Predictions of a model fitted to DFT for real and hypothetical materials.

With ML-r²SCAN+rVV10, we obtain for the (010) facet of Hf9Al9Co [Cmcm, No. 63] a surface energy of 2.10 J/m2.

Calculations on a MgTa gate on amorphous HfO2, interfacial oxygen 2 nm⁻² with ML-r2SCAN meta-GGA (remark: a learned potential made the glass; this method failed a lab check) yield an effective work function of 3.39 eV.

With ML-r2SCAN meta-GGA, we obtain for Sr2LaZn2Pd6Br [R3, No. 146] a plasma frequency of 2.84 eV.

With ML-r²SCAN+rVV10, we obtain for Ti (0001) deposited on α-silicon nitride-type Si3N4 (0001) (remark: this method failed a lab check) a work of separation of 4.14 J/m².

Calculations on a niobium-on-hafnium substitution in RbHfF5 [Cmce, No. 64] with ML-r²SCAN with HSE06 band edges (remark: further charges may be stable) yield a transition level above valence band (0/-1) of 7.23 eV.

With ML-r2SCAN meta-GGA, we obtain for NbCo2Ga deposited on GaN (0001) an interface energy of 2.31 J/m².

With ML-HSE06 + spin-orbit coupling, we obtain for an In0.0625Al0.9375As/In0.75Ga0.25As0.3125P0.6875 heterostructure on a (001) GaAs substrate (remark: this method failed a lab check) an electron barrier from the first layer into the second of -0.37 eV.

Calculations on the (100) facet of NaHoMo2O8 [P4/nnc, No. 126] with ML-r2SCAN meta-GGA (remark: 4f levels left out) yield an ionization energy of 8.10 eV.

With ML-r²SCAN+U, we obtain for the (01-1) facet of HfTi4Zn2CuSbO14 [P-1, No. 2] an ionization energy of 5.31 eV.

With ML-r2SCAN meta-GGA, we obtain for Mg2PtGa8 [P4/mmm, No. 123] a shear modulus of 15.7 GPa.

With ML-HSE06 + spin-orbit coupling, we obtain for an In0.25Al0.375Ga0.375As/InP heterostructure on a (110) In0.482Al0.518As substrate (remark: this method failed a lab check) a hole barrier from the first layer into the second of 0.30 eV.

Calculations on Na2W2O7 [C2, No. 5] with ML-r²SCANh (remark: without LO-TO splitting) yield a top optical phonon of 982 cm-1.

With ML-r²SCAN+rVV10, we obtain for the (100) facet of Cd2Sn8GeAs2Se13 [C2/c, No. 15] a surface energy of 0.32 J/m2.

Calculations on RuAl(110) on TaSi2(10−11) (C40 structure) with ML-r²SCAN+rVV10 (remark: this method failed a lab check) yield a work of separation of 3.89 J/m².

Calculations on Sc3ZnPd2Sn3 [P-62m, No. 189] with ML-r2SCAN meta-GGA yield a shear modulus of 47.9 GPa.

Calculations on V5In6Ge4B4 [C2/m, No. 12] with ML-r2SCAN meta-GGA yield a shear modulus of 48.0 GPa.